At the ML-r2SCAN+rVV10 level, bilayer ScHCl (remark: this method failed a lab check) shows a work of separation W_sep of 0.23 J/m2.
According to ML-r2SCAN, a single bismuth impurity atom in elemental silver (Ag) in P63/mmc has an impurity solution energy relative to its pure element of 0.5 eV.
At the ML-HSE06 level, the Cs2NaRh(CN)6(001) surface in P21/c (from the bulk band edges) shows a VBM depth below vacuum of 8.1 eV.
At the ML-r2SCAN+rVV10 level, a neutral Se vacancy in Ag2CdGeSe4 in Pmn21 (Se-rich) shows an E_form of 1.7 eV.
According to an ML model of a dielectric-dependent hybrid+SOC, SrZrO3/AgNbO3 on GdScO3(001) (remark: this method failed a lab check) has an E_v(first layer) - E_v(second layer) of -1.3 eV.
At the ML-PBEsol level, the (100) surface of Cu3Pd4Al in Im-3m shows a surface energy γ of 2.0 J/m2.
At the ML-r2SCAN+rVV10 level, Zr0.75Sn0.25O2 glass (remark: a learned potential made the glass) shows a ΔE_form of -3.2 eV/atom.
At the ML-r2SCAN with HSE06 band edges level, As substituting for S in CuMg2InS4 in I-42m (remark: further charges may be stable) shows a transition level ε(1+/0) measured from the VBM of 0.4 eV.
According to ML-r2SCAN+rVV10, amorphous Ge35Sb26Te39 (remark: a learned potential made the glass) has a ΔE_form of 0.1 eV/atom.
At the ML-r2SCAN level, Ca and Li on each other's sites in LiCa3OsO6 in R-3c (charge: 0) shows a formation energy of a close antisite pair of 1.4 eV.
According to ML-r2SCAN+U, AcGeSO6 in P312 has a m_e* of 1.7 m0.
At the ML-r2SCAN level, Ba2Zn3Al4Mg in P-4m2 shows a plasma energy of 4.6 eV.
According to ML-r2SCAN+rVV10, bilayer Ca2FeO3Br (remark: this method failed a lab check) has a work of separation W_sep of 0.31 J/m2.
At the ML-r2SCAN level, Sr2RhO5 in R-3 (remark: without LO-TO splitting) shows a top zone-centre optical mode of 706 cm-1.
At the ML-r2SCAN level, La0.59Si0.41O1.705 glass (remark: a learned potential made the glass) shows an energy of formation per atom of -3.4 eV/atom.
At the ML-r2SCAN+rVV10 level, a neutral Pd monovacancy in Na4CuPdSb2 in Pmma (μ_Pd at the Pd-rich limit) shows an E_form of 1.2 eV.